Q: What does ML-r2SCAN give for Ti2Ta2NbB5 (R3m, #160)?
A: The ω_p,min is 3.24 eV.

Q: What does ML-r2SCAN+SOC give for Rb7Sc2AgBr14 (P-4m2)?
A: The r2SCAN band gap with spin-orbit coupling is 3.11 eV.

Task: estimate the ML-r2SCAN with HSE06 band edges result for interstitial F in Li3Ir2O2F7 (P4/n) (remark: further charges may be stable).
Answer: (-/0) defect level below the bottom of the conduction band 1.05 eV

Task: estimate the ML-r2SCAN result for ScZrSnHf (P-3m1, #164).
Answer: lowest-energy plasmon 15.4 eV

Q: What does ML-r2SCAN give for Sc2RuMn7 (P-4m2)?
A: The interband part of Im ε(ω) at a photon energy of 0.5 eV is 60.

Q: What does ML-r2SCAN+U and HSE06 give for K2NaTiF6 (Immm, #71)?
A: The highest infrared intensity among the vibrational modes is 548 km/mol.

Q: What does ML-r2SCAN give for Sr8CuAu2 (C2/m)?
A: The E_coh per atom is 2.55 eV atom⁻¹.

Q: What does ML-r2SCAN+rVV10 shifted to the HSE06 gap give for P5H12ClF3O2 (P21)?
A: The ideal solar conversion efficiency of a 0.5 micron thick PV cell without phonon-assisted absorption is 0.0 %.